Note: every value here is a machine-learned estimate of the named method's result; none was calculated or measured. Some random noise has been added.

Turning to a single boron interstitial at the buried interface of Mo-covered Si(111) (remark: an idealized interface), the ML-DFT-r2SCAN segregation energy (negative when the best interface site is more stable than a site inside the semiconductor) amounts to -4.0 eV.
The short answer is that the ML-DFT-r2SCAN relaxed separation energy per unit area for an interface holding 1.1e15 atoms/cm² of phosphorus between Cu(111) and AlF3(01-12) (remark: not checked against measurements) is 0.1 J/m^2.
As for a single antimony atom replacing Ge at the boundary between Ge(001) and a film of GdSi2 (remark: an idealized interface), the segregation energy (negative when the best interface site is more stable than a site inside the semiconductor) with ML-DFT-r2SCAN comes out at -1.1 eV.
Entry for a single bismuth atom replacing Si placed at the amorphous Y2O3-on-Si(001) interface (remark: an idealized interface; a learned potential made the glass): ML-DFT-r2SCAN interface segregation energy = -0.3 eV.
Density functional theory with ML-DFT-HSE06 puts the binding energy (positive if they attract) (between neutral defects) for the carbon–iron complex (C<sub>As</sub>–Fe<sub>i</sub>) in cubic AsB at about 1.8 eV.
